Approximate values: calculated results with some random noise added.

In approximate HSE, the energy relative to the main interface site (as an interstitial, in the interface) associated with Cl as an interstitial at the interface of In0.5Al0.5As on InP(001) (1.43×10¹⁴ per cm²) (remark: a nearly equal site gives another shift) is 0.0 eV.
With exchange and correlation described by approximate r²SCAN, the energy relative to the main interface site (in place of Si, in the interior of Si) for Mg incorporated on Ge or Si sites at the boundary between the Ge layer and the underlying Si(111) (1.95×10¹⁴ per cm²) is 0.96 eV.
Property: energy relative to the main interface site (in place of Si, in the interior of Si0.75Ge0.25); system: Be in place of Ge or Si at the interface of Si0.75Ge0.25 on Si(110) (1.19×10¹⁴ per cm²) (remark: the alloy is an ordered stand-in); approximate HSE value: about -0.1 eV.
The approximate HSE result for the energy relative to the main interface site (in place of Si, in the third atomic layer of Si0.75Ge0.25) of Mg substituting for Ge or Si at the Si/Si<sub>0.75</sub>Ge<sub>0.25</sub>(001) interface (1.66×10¹⁴ per cm²) (remark: the alloy is an ordered stand-in) is about 0.03 eV.
